Estimated by a model fitted to DFT

When Ag (001) deposited on CoSi2 (110) is calculated with ML-predicted r²SCAN+rVV10 (remark: this method has passed no lab check, and failed one on pairs that react), the work of separation W_sep is 2.28 J m-2.